Learned estimates of DFT results for known or invented materials

Crystal  Symmetry  Theory  Predicted band gap [eV]
SrSi6N8  #44  ML-HSE06  4.51
Zr3RhMg2Sc3  #189  ML-HSE06  0.00